| crystal | space group | method | least unscreened plasma energy over polarisations [eV] |
|---|---|---|---|
| MnNi3Pd38Pt9 | P-6m2, hexagonal | ML-r2SCAN | 4.22 |
| Ta2Ni5 | Pnnm, orthorhombic | ML-r2SCAN | 2.04 |
| Mg5MoRh6 | Immm, orthorhombic | ML-r2SCAN | 3.34 |
| SrTa4In | Pmma, orthorhombic | ML-r2SCAN | 1.74 |
| Yb2Gd4Mg3In3Rh6 | Pmm2, orthorhombic | ML-r2SCAN | 2.00 |
| SrIn2Si2 | P-3m1, trigonal | ML-r2SCAN | 1.56 |
| Sc3Ni2Si4 | C2/m | ML-r2SCAN | 2.29 |
| Sc5Rh4 | I4/mmm | ML-r2SCAN | 3.21 |
| Sc10V10C19 | R-3m, rhombohedral | ML-r2SCAN | 1.82 |
| La4Ga12Ni2Pd3Au17 | F222, orthorhombic | ML-r2SCAN | 3.20 |
| Y5Pd4Ga | P4/mmm, tetragonal | ML-r2SCAN | 3.90 |
| Sr3Cu2Al2 | Immm, orthorhombic | ML-r2SCAN | 2.21 |
| HfFe2 | Fd-3m | ML-r2SCAN | 3.75 |
| Ca10La2ZnRu3 | P2/m, monoclinic | ML-r2SCAN | 1.69 |
| Ti4Zn12Ir8RhAu2 | C2/m, monoclinic | ML-r2SCAN | 2.24 |
| Ca2RhAu3In4 | P-4m2, tetragonal | ML-r2SCAN | 3.25 |
| Hf2CuZn3 | Pmm2 | ML-r2SCAN | 3.48 |
| TiMnBi2 | Pnma, orthorhombic | ML-r2SCAN | 1.83 |
| VRh3Al2 | P4/mmm, tetragonal | ML-r2SCAN | 3.47 |
| Ca2LaCu4Bi4 | Immm | ML-r2SCAN | 1.57 |
| BaTi4Co5 | P4/mmm, tetragonal | ML-r2SCAN | 1.46 |
| LaPt4In | F-43m, cubic | ML-r2SCAN | 3.13 |
| SiTe2C4Se2 | R-3m, rhombohedral | ML-r²SCAN+rVV10 | 0.37 |
| Sr2CoBiN | P4/mmm, tetragonal | ML-r²SCAN+rVV10 | 1.20 |